Approximate values from a learned model for known or invented materials (not simulated directly)

With ML-r2SCAN+rVV10, we obtain for Ga3Rh2As4 (space group P-4m2) an E_f of -0.37 eV atom⁻¹.

Calculations on NbRb3Te2Se2 (space group Fmm2) with ML-r2SCAN+rVV10 yield an E_f of -1.13 eV atom⁻¹.

With ML-r²SCAN, we obtain for Ga3YbLa2O9 (space group C2/c) an E_f of -2.91 eV atom⁻¹.

With ML-PBEsol, we obtain for Ni7FeVZr7As8 (space group Pm) an E_f of -0.88 eV atom⁻¹.

Calculations on RePbHgFe2 (space group I4/mmm) with ML-r²SCAN yield an E_f of 0.26 eV atom⁻¹.

With ML-r²SCAN, we obtain for Gd3OSF5 (space group Pm) an E_f of -3.92 eV atom⁻¹.

With ML-r²SCAN, we obtain for La3Zn6AsRh (space group P3m1) an E_f of -0.61 eV atom⁻¹.

With ML-r2SCAN+U, we obtain for WZrTeO8 (space group C2) an E_f of -2.20 eV atom⁻¹.